Surrogate-model predictions

Substitutional silver on the gallium sublattice paired with lanthanum on the gallium site in zinc-blende GaAs (space group F-43m) was studied in estimated HSE06, where its binding energy (positive if they attract) (Fermi level at the conduction band's bottom) equals 0.04 eV.
The C_O-F_O complex in theta-Al2O3 was studied in ML-estimated HSE06, where its pair binding energy at total charge +3 equals -0.78 eV.
A complex of the Mn interstitial and an empty Zr lattice site at nearest-neighbour separation in HfZrO4 (space group Pc) (an ordered alloy) was studied in ML-predicted HSE06, where its complex binding energy, v_Zr(-4) + Mn_i(-1) → v_Zr–Mn_i(-5) equals 0.41 eV.
B on C's site next to Ga on Si's site in 3C-SiC (space group F-43m) was studied in ML-estimated HSE06, where its binding energy for B_C(0) + Ga_Si(0) → B_C–Ga_Si(0) equals 1.21 eV.